Formula; Space group; Method; Remark; Highest zone-center phonon frequency [cm⁻¹]
fluorapatite (Ca5(PO4)3F); -; ML-r2SCAN; without LO-TO splitting; 1122
monoclinic Ca3UO6 (calcium uranium oxide); P2_1/c, #14; ML-r2SCAN; without LO-TO splitting; 725
orthorhombic BaSrWO5 (barium strontium tungsten oxide); Pnma, #62; ML-r2SCAN; without LO-TO splitting; 886
Cu2BeGeS4; I-42m; ML-r2SCANh; without LO-TO splitting; 539
triclinic TmWO4Cl; P-1, #2; ML-r2SCANh; without LO-TO splitting; 1014
monoclinic Cs2Hg2PbCl8 (cesium mercury lead chloride); C2/m, #12; ML-r2SCAN+rVV10; without LO-TO splitting; 296
triclinic KLi3Se2 (potassium lithium selenide); P1, #1; ML-r2SCAN; without LO-TO splitting; 411
monoclinic LiCrPO4; P2_1/m, #11; ML-r2SCAN+U; without LO-TO splitting; 1111
monoclinic SrNiIrO5 (strontium nickel iridium oxide); C2/c, #15; ML-r2SCAN; without LO-TO splitting; 761
triclinic La6Ti4In3GaO23; P-1, #2; ML-r2SCAN; without LO-TO splitting; 742
K4CuMo2Br12Cl2; P21/c; ML-r2SCAN+U; without LO-TO splitting; 302
monoclinic Mn2Zn2Cu6S9 (manganese zinc copper sulfide); Pm, #6; ML-r2SCAN; without LO-TO splitting; 372
hexagonal intermetallic CaMn4Ga8; P6_3/m, #176; ML-r2SCAN; without LO-TO splitting; 251
monoclinic Li2B2TeSe3; P2_1, #4; ML-HSE06; without LO-TO splitting; 669
monoclinic Co4H6S6ClF; C2/m, #12; ML-r2SCAN+U; without LO-TO splitting; 3269
La2CaPtO6; P21/c; ML-r2SCAN; without LO-TO splitting; 644
tetragonal BeSi2As2; I-4m2, #119; ML-r2SCAN; without LO-TO splitting; 568
orthorhombic Bi3GaO6 (bismuth gallium oxide); Cmc2_1, #36; ML-r2SCAN; without LO-TO splitting; 654
orthorhombic Cs2XeF6; Cmce, #64; ML-r2SCAN; without LO-TO splitting; 511
triclinic B2P2O7F2; P-1, #2; ML-r2SCAN; without LO-TO splitting; 1297
orthorhombic Li2PtTeO6; Pnn2, #34; ML-r2SCAN; without LO-TO splitting; 747
La2O2(O2); P-3m1; ML-r2SCANh; without LO-TO splitting; 889
monoclinic Ba8Mo7S22 (barium molybdenum sulfide); C2/m, #12; ML-r2SCAN+U; without LO-TO splitting; 471
Ca2PdZn; R3m; ML-r2SCAN; without LO-TO splitting; 208